# Values estimated by a neural network for known or invented materials

ML-r2SCAN gives YSc₈Sb₂Au₄ (space group P-62m) a plasma frequency of 2.04 eV.

ML-r²SCAN+rVV10 gives Sn₅InTe₅ (space group C2/m) a bulk modulus of 44.9 GPa.

an ML model of a learned potential predicts that melt-quenched amorphous Ge–As–Te (4 at.% Ge, 5 at.% As and 91 at.% Te) has a density of 5.75 g cm⁻³.

ML-HSE06 predicts that SrAg2CuF6 (space group P21/c) has a predicted band-gap energy of 3.88 eV.

ML-HSE06 gives NiV₂O₇ (space group P2₁) a predicted band-gap energy of 1.89 eV.

ML-r2SCAN gives Co₇Ge₃ (space group C2/m) a predicted band-gap energy of 0.00 eV.

ML-r²SCAN+rVV10 with HSE06 band edges predicts that F-43m ZnTe(110) on Pmn21 Te2SO7(110) has a valence band offset (ZnTe relative to Te₂SO₇) of 2.70 eV.

ML-r2SCAN gives La₄PdSn (space group P2₁/m) a bulk modulus of 43.7 GPa.

ML-r2SCAN gives a solid solution of barium in cobalt at a temperature of 650 K a Gibbs free energy of grain boundary segregation of -2.21 eV.

ML-r2SCAN predicts that Os₃Ir on amorphous Al₂O₃ (remark: a learned potential made the glass; this method failed a lab check) has a metal gate effective work function of 4.70 eV.

ML-r2SCAN predicts that CaSc₂Zr₆C₄O₈ (space group P-3m1) has an optical dielectric constant calculated with r2SCAN of 8.5.

ML-r2SCAN gives amorphous Ti81Nb16Pb3 oxide (remark: a learned potential made the glass) a low-frequency dielectric constant of 31.7.

ML-r2SCAN predicts that one rhodium and one platinum atom with their lattice sites swapped in PtRh₂Zn₃ (space group Cmmm) (charge: 0) has a total energy change on exchanging the positions of two nearby atoms of 0.07 eV.

ML-r2SCAN predicts that K₈Tl₂In₉ (space group Pmn2₁) has a shear modulus of 8.7 GPa.

ML-HSE06 gives C₁₆H₂₈N₂O₅S(110) surface (space group P1) (from the bulk band edges) an ionization potential (IP) of 6.35 eV.

ML-HSE06 gives Ag₃NbO₄(011) surface (space group P2/c) (from the bulk band edges) an ionization potential (IP) of 6.23 eV.